Q: What does an ML model of a learned potential give for amorphous S65Al35 oxynitride with 21% N?
A: The density is 2.99 g/cm³.

Q: What does ML-r²SCAN give for YAg2GeSe4 in Cm, No. 8?
A: The predicted band gap is 0.00 eV.

Task: estimate the ML-r2SCAN+rVV10 result for amorphous Si61Al23Y16 oxide (remark: a learned potential made the glass).
Answer: density 2.91 g/cm³

Task: estimate the ML-r²SCAN result for the In2Al3 (01-18) surface in R-3m, No. 166.
Answer: surface energy 0.53 J/m2

Task: estimate the ML-r2SCAN+rVV10 result for Cs2Rb2Gd4Te2S3O3 in P1.
Answer: bulk modulus 36.5 GPa

Task: estimate the ML-r²SCAN result for a single Al ↔ Ge site swap in LaAl2Ge2 in P-3m1, No. 164 (charge: 0).
Answer: energy to exchange two nearby atoms 1.55 eV

Task: estimate the ML-r²SCAN result for CaZr/a-HfSiO4, interfacial oxygen 7 nm⁻² (remark: a learned potential made the glass; this method failed a lab check).
Answer: effective work function 3.66 eV

Q: What does ML-HSE06 + SOC give for In0.75Ga0.25As0.8125P0.1875/Al0.4375Ga0.5625As0.9375Sb0.0625, (001) orientation, at the in-plane lattice constant of In0.25Al0.75Sb (remark: this method failed a lab check)?
A: The electron barrier from the first layer into the second is 0.43 eV.

Q: What does ML-r2SCAN+rVV10 give for amorphous TeO₂-Y₂O₃-HfO₂ (molar ratio 72.2:11.1:16.7) (remark: a learned potential made the glass)?
A: The Young's modulus is 57 GPa.

Q: What does ML-r2SCAN+rVV10 with HSE06 band edges give for CuPd(110) on HfSiO4(100) (zircon structure)?
A: The electron barrier is 3.00 eV.

Task: estimate the ML-r2SCAN+rVV10 result for two-layer Nb2As (remark: this method failed a lab check).
Answer: work of separation 0.457 J/m²

Q: What does ML-r²SCAN give for LiBaPt in Cmcm, No. 63?
A: The phonon-limited resistivity at 300 K is 38.6 μΩ cm.

Q: What does ML-r2SCAN+rVV10 give for the Sb2Te2S (0001) surface in R-3m, No. 166?
A: The ionization energy is 4.95 eV.

Q: What does ML-r²SCAN give for Ce3Th3P2N6 in P1, No. 1?
A: The mean electron effective mass is 12.5 m_e.

Q: What does ML-r²SCAN give for MnAlB6 in P-6m2, No. 187?
A: The shear modulus is 144 GPa.

Task: estimate the ML-HSE result for K4MoO5 in P4_2/mnm, No. 136.
Answer: predicted band gap 3.66 eV

Q: What does ML-r2SCAN+rVV10 give for K3La7Zr2Ge3Te18 in Cmm2?
A: The predicted band gap is 0.41 eV.

Q: What does ML-r²SCAN give for YCo2NiB in P4/mmm, No. 123?
A: The shear modulus is 75 GPa.

Q: What does ML-r2SCAN and HSE06 give for MgBe3Se4 in P-43m, No. 215?
A: The electronic permittivity is 5.18.

Q: What does ML-r²SCAN give for HfV2Zn5As2O17 in Pm, No. 6 (remark: without LO-TO splitting)?
A: The highest zone-center phonon frequency is 922 cm-1.

Task: estimate the ML-r²SCAN result for TaNbIr8 in Amm2, No. 38.
Answer: predicted band gap 0.00 eV

Task: estimate the ML model of a dielectric-dependent hybrid + SOC result for La0.5Bi0.5Al0.5Sc0.5O3/LaGaxSc1−xO3 (x = 0.5), (001) orientation, at the in-plane lattice constant of GdScO3 (remark: this method failed a lab check).
Answer: electron barrier from the first layer into the second 2.06 eV

Task: estimate the ML-r2SCAN+rVV10 result for a-Sn0.59Ge0.32In0.09O1.96 (remark: a learned potential made the glass).
Answer: density 5.91 g/cm³

Q: What does ML-r²SCAN give for the Sc2CdS4 (101) surface in Pnma, No. 62?
A: The ionization energy is 6.04 eV.

Q: What does ML-r2SCAN with HSE06 band edges give for a Rh2Sn/GaP(110) Schottky contact (remark: this method failed a lab check)?
A: The electron barrier is 1.30 eV.

Q: What does ML-r²SCAN give for Sr3Ni7F2 in R-3m, No. 166?
A: The bulk modulus is 89 GPa.

Q: What does ML-r2SCAN with HSE06 band edges give for a PdGa/Si(001) Schottky contact, with segregated Be (remark: this method failed a lab check)?
A: The electron barrier is 0.63 eV.

Q: What does ML-r2SCAN+rVV10 give for monolayer PdS2 on IrTe2?
A: The unrelaxed work of separation is 0.31 J/m².

Q: What does ML-r2SCAN+rVV10 with HSE06 band edges give for the LiNbO3(11−20)–TiN(001) interface?
A: The electron barrier is 0.77 eV.

Q: What does ML-HSE06 + SOC give for In0.5625Al0.4375P/GaAs on In0.5625Al0.4375P(001) (remark: this method failed a lab check)?
A: The hole barrier from the first layer into the second is -0.74 eV.

Task: estimate the ML-r²SCAN result for Sr2Lu2ZnSe3S3 in I4_122, No. 98.
Answer: static dielectric constant 14.6

Task: estimate the ML-r2SCAN+rVV10 result for TbNdCl3 in C2/m, No. 12 (remark: 4f levels left out).
Answer: predicted band gap 0.76 eV